Values estimated by a neural network for known or invented materials (not first-principles results):

orthorhombic GeMgO$_3$ (Cmcm), Pt incorporated on the O sublattice by ML-r2SCAN with HSE06 band edges (remark: further charges may be stable) → transition level ε(0/-) measured from the VBM 3.78 eV
orthorhombic InO$_4$P (Cmcm), Pt incorporated on the In sublattice by ML-DD-RSH-CAM (remark: further charges may be stable) → transition level ε(0/-) measured from the VBM 4.88 eV
monoclinic AgBaNbSe$_4$ (P2$_1$/m), vacancy on the Ba sublattice by ML-HSE06 hybrid DFT (remark: further charges may be stable) → transition level ε(0/-) measured from the VBM 0.41 eV
orthorhombic As$_4$CdGa$_4$S (Ibam), C incorporated on the As sublattice by ML-DD-RSH-CAM (remark: further charges may be stable) → transition level ε(0/-) measured from the VBM 0.01 eV
ZrOS (P213), Al on Zr's site by ML-r2SCAN with HSE06 band edges (remark: further charges may be stable) → transition level ε(0/-) measured from the VBM 0.63 eV
orthorhombic CrO$_4$RhSr (Pnma), Ir incorporated on the Rh sublattice by ML-r2SCAN with HSE06 band edges (remark: further charges may be stable) → transition level ε(0/-) measured from the VBM 2.22 eV
tetragonal CuGa$_2$LiS$_4$ (I$\bar{4}$), Sb incorporated on the S sublattice by ML-r2SCAN with HSE06 band edges (remark: further charges may be stable) → transition level ε(0/-) measured from the VBM 1.57 eV
orthorhombic B$_4$CaS$_7$ (Pmn2$_1$), F incorporated on the S sublattice by ML-HSE06 hybrid DFT (remark: further charges may be stable) → transition level ε(0/-) measured from the VBM 3.03 eV
orthorhombic HfNa$_2$O$_3$ (Pnma), vacancy on the Hf sublattice by ML-HSE06 hybrid DFT (remark: further charges may be stable) → transition level ε(0/-) measured from the VBM 1.92 eV
tetragonal Cd$_2$MgSe$_4$Zn (I$\bar{4}$), Li incorporated on the Cd sublattice by ML-r2SCAN+rVV10 with HSE06 band edges (remark: further charges may be stable) → transition level ε(0/-) measured from the VBM 0.33 eV
orthorhombic N$_2$SiZn (Pna2$_1$), N-on-Si antisite defect by ML-r2SCAN with HSE06 band edges (remark: further charges may be stable) → transition level ε(0/-) measured from the VBM 2.91 eV
K2O2 (P-62m), As on O's site by ML-r2SCAN+rVV10 with HSE06 band edges (remark: further charges may be stable) → transition level ε(0/-) measured from the VBM 2.88 eV